Surrogate-model predictions

Crystal & Symmetry & Theory & Estimated volume deformation potential of the minimum direct band gap [eV] \\
\hline
WOI$_2$ & C2/m, monoclinic & ML-r2SCAN+rVV10 & 0.51 \\
CsF$_2$ & Pnna, orthorhombic & ML-r2SCAN+rVV10 & 0.50 \\
Cs$_3$CuSn$_4$ & Pmmn, orthorhombic & ML-r²SCAN & 0.50 \\
C$_7$H$_{11}$ScN$_{10}$O$_6$ & I2$_1$2$_1$2$_1$, orthorhombic & ML-r2SCAN+rVV10 & 1.23 \\
NbVO$_4$ & Cmm2, orthorhombic & ML-r²SCAN & 3.63 \\
Fr$_2$BaP$_2$O$_6$ & R-3m, rhombohedral & ML-r2SCAN+U & -4.89 \\
F₈NOSb & No. 1 & ML-r²SCAN & 0.12 \\
BaSnF6 & Fm-3m & ML-r2SCAN+U & -4.07 \\
BFeO₄Sn & No. 62 & ML-r2SCAN+U & 2.45 \\
FeHP$_4$O$_{12}$ & P-1, triclinic & ML-r²SCAN & -0.39 \\
KAgV2O6 & P21/c & ML-r²SCAN & 1.40 \\
BaMg$_4$S$_5$ & C2/m, monoclinic & ML-r2SCAN+rVV10 & 1.15 \\
SrPdIrO6 & P-31c & ML-r²SCAN & 0.13 \\
VGeSbO$_6$ & P4$_2$nm, tetragonal & ML-r2SCAN+U & -3.79 \\
CrMo$_5$(PO$_4$)$_6$ & P4/mbm, tetragonal & ML-r2SCAN+U & -0.38 \\
ZnAs$_2$S$_6$ & C2/c, monoclinic & ML-r²SCAN & 0.32 \\